Rough figures, taken from calculations and perturbed at random

Li on the Mg sublattice with the B-on-Mg substitution as its nearest neighbour in rock-salt MgO was studied in approximate HSE06 (remark: at or just beyond a band edge in HSE06), where its transition level below conduction band (-1/-2) equals -0.27 eV.
Within approximate HSE06, a nearest-neighbor pair of interstitial H and a Zn vacancy in ZnTe (space group F-43m) (remark: v_Zn–H_i(-3) is lower with its parts further apart) is found to have a depth of the -1/-3 level below the CBM of -0.54 eV.
The 1NN complex of one Sr atom in place of a host Hf atom with Sr at a site normally held by Hf in polar orthorhombic HfO2 was studied in approximate HSE06 (remark: the host may rearrange around Sr_Hf–Sr_Hf(+2)), where its +2/0 level below the conduction band minimum equals 5.8 eV.
A nearest-neighbor pair of an As vacancy and Si replacing an Al atom in zinc-blende AlAs was studied in approximate HSE06 (remark: Si_Al–v_As can rearrange into a lower defect), where its transition level below conduction band (+2/0) equals 0.72 eV.
The Na_i defect with the Al_Si substitutional defect as its nearest neighbour in alpha-quartz SiO2 (space group P3221) was studied in approximate HSE06, where its transition level below conduction band (+1/0) equals 7.19 eV.